Estimates for ideal, clean interfaces

| Compound | Theory | Remark | Result |
|---|---|---|---|
| Pd(110) [Fm-3m]/Ti2C(110) [Fd-3m] | estimated r2SCAN+rVV10 | - | work of interfacial separation 5.65 J/m^2 |
| V(110)/CaWO4(112) interface | estimated r2SCAN+rVV10 | this method failed a lab check: a work of adhesion's change between two substrates | work of separation (WoS) 1.75 J/m^2 |